{"formula": "LiTaI2", "sg": "P63/mmc", "xc": "ML-G0W0 from HSE06 with spin-orbit coupling", "estimated band gap [eV]": 1.53}
{"formula": "ordered Hf₀.₈₇₅Zr₀.₁₂₅O₂", "sg": "P-42m", "xc": "ML-HSE06", "estimated band gap [eV]": 6.28}
{"formula": "Rb₂KAlO₄", "sg": "I-4", "xc": "ML-GW (G0W0 from HSE06)", "estimated band gap [eV]": 6.58}
{"formula": "Dy₄GdGa₃O₁₂", "sg": "Ia-3", "xc": "ML-HSE06", "remark": "4f levels left out", "estimated band gap [eV]": 4.95}
{"formula": "Ba₂ZrAg₂AsS₇", "sg": "I222", "xc": "ML-G0W0 with spin-orbit coupling", "estimated band gap [eV]": 1.19}
{"formula": "Tl2CdBr2F2", "sg": "Ama2", "xc": "ML-HSE06", "estimated band gap [eV]": 3.75}
{"formula": "Y₆Ga₄S₁₁", "sg": "Fmm2", "xc": "ML-HSE06", "estimated band gap [eV]": 1.24}
{"formula": "Ag₂ZnSiSe₃S", "sg": "Cm", "xc": "ML-G0W0 with spin-orbit coupling", "estimated band gap [eV]": 1.79}